# A fitted model's guesses for materials that may not exist (not first-principles results)

BaCaF₄ in Cmc2₁, orthorhombic, neutral missing barium atom, Ba-rich limit
functional: ML-r2SCAN meta-GGA
defect formation enthalpy ΔHf: 14.26 eV

amorphous Hf75Ta19Y6 oxide
functional: ML-r²SCAN with HSE06's shift
remark: a learned potential made the glass; this method failed a lab check
estimated Tauc gap: 5.02 eV

NaVO₂(OH)₂ in C2/c, monoclinic
functional: ML-r²SCAN+rVV10
formation energy: -1.96 eV atom⁻¹

(311)-oriented MgAl₂O₄ surface in Fd-3m, cubic
functional: ML-r²SCAN+U
surface energy γ: 2.04 J/m2

amorphous Sr51P26Hf23 oxide
functional: ML-r²SCAN with HSE06's shift
remark: a learned potential made the glass; this method failed a lab check
estimated Tauc gap: 5.84 eV

Cu₂As/GaP(100) metal-semiconductor junction
functional: ML-r²SCAN with HSE06 band edges
remark: this method failed a lab check
n-type barrier height: 1.29 eV

CdMgPo₂ in P-4m2, tetragonal, temperature: 300
functional: ML-r²SCAN+rVV10
isotopically pure average lattice thermal conductivity at 300 K (r2SCAN, BTE): 2.96 W m⁻¹ K⁻¹

Zn₂CdBi₃F₁₅ in C2/c, monoclinic
functional: ML-HSE06 hybrid DFT
ε_inf: 2.78

HoScTi3Zn4 in I4/mmm, (101) surface
functional: ML-RPBE
E_ads(S) from RPBE: -3.24 eV

Hf₃FeB₇ in Cmcm, orthorhombic
functional: ML-r2SCAN meta-GGA
intraband plasma frequency: 2.63 eV

Ca₃GaP₃ in Cmce, orthorhombic
functional: ML-HSE06 hybrid DFT
ε_inf: 7.68

a-Si–N (62 at.% Si and 38 at.% N, 2.467 g/cm3)
functional: ML-r²SCAN+rVV10
remark: a learned potential made the glass
Young modulus: 159 GPa

(001)-oriented K₃Bi₂V₃O₁₂ surface in C2/c, monoclinic
functional: ML-r²SCAN+rVV10
surface energy γ: 0.55 J/m2

Sb solute in hcp Co at 850 K
functional: ML-r2SCAN meta-GGA
ΔG_seg (bulk → GB): -0.58 eV

amorphous Si55Al25Zr20 oxynitride with 42% N
functional: ML-r2SCAN meta-GGA
remark: a learned potential made the glass
ε(0): 10.3

Cs₆BaPo₂Se₄ in Immm, orthorhombic, absolute temperature 300 K
functional: ML-r2SCAN meta-GGA
lattice thermal conductivity κl in the absence of isotopic disorder: 0.43 W m⁻¹ K⁻¹

LiAlO₂ in P-4m2, tetragonal, neutral missing lithium atom, Li-rich limit
functional: ML-r2SCAN meta-GGA
defect formation enthalpy ΔHf: 5.81 eV

BaB₄C₂N₂ in Cmce, orthorhombic
functional: ML-r2SCAN meta-GGA
formation energy: -0.80 eV atom⁻¹

(001)-oriented Mg₂AlMo₂O₁₁ surface in C2, monoclinic
functional: ML-r2SCAN meta-GGA
F adsorption energy (r2SCAN): 1.22 eV

Ti₃Ga/AlAs(110) metal-semiconductor junction
functional: ML-r2SCAN meta-GGA
interface energy per unit area: 0.52 J/m2

YIr/Ga₂AsSb(110) metal-semiconductor junction
functional: ML-r²SCAN with HSE06 band edges
remark: this method failed a lab check
n-type barrier height: 0.00 eV

Ba3(CO3)Cl4 in Pnma
functional: ML-GW (G0W0@r²SCAN)
estimated VBM–CBM gap: 8.19 eV

BaLa₃MgAl₇Cu in P4/mmm, tetragonal
functional: ML-r2SCAN meta-GGA
shear modulus: 34.2 GPa

RuNi2B2 in C2/m
functional: ML-r2SCAN meta-GGA
formation energy: -0.22 eV atom⁻¹

CaYb2ScSe4 in R-3m
functional: ML-r²SCAN+rVV10
shear modulus: 44.5 GPa

BeZn₂TeSe₂ in C2, monoclinic
functional: ML-r²SCAN+rVV10
formation energy: -0.72 eV atom⁻¹

CoNi₅Al₆ in Cmmm, orthorhombic, nickel–aluminum anti-site defect pair, charge: 0
functional: ML-r2SCAN meta-GGA
swap energy ΔE_swap for two nearby atoms: 1.55 eV

filled skutterudite LaFe₄P₁₂, neutral missing iron atom, Fe-rich limit
functional: ML-r²SCAN+rVV10
defect formation enthalpy ΔHf: 3.25 eV

HgMoN2 in P63/mmc
functional: ML-r²SCAN+rVV10
bulk modulus: 200 GPa

(331)-oriented BaF₂ surface in Fm-3m, cubic, from the bulk band edges
functional: ML-HSE06 hybrid DFT
valence band maximum below the vacuum level: 8.39 eV

hexagonal Ti(0001) on cubic CdF₂(111), lattice match 3
functional: ML-r²SCAN+rVV10 with HSE06 band edges
remark: this method failed a lab check
n-type barrier height: 0.18 eV

H in Ru at 700 K
functional: ML-r2SCAN meta-GGA
ΔG_seg (bulk → GB): -0.49 eV